formula & space group & method & predicted band gap [eV] \\
\hline
Ba15Sr4Ca & P4/mmm & ML-r²SCAN & 0.00 \\
rhombohedral SnMn$_{3}$ & R$\bar{3}$m & ML-r²SCAN & 0.00 \\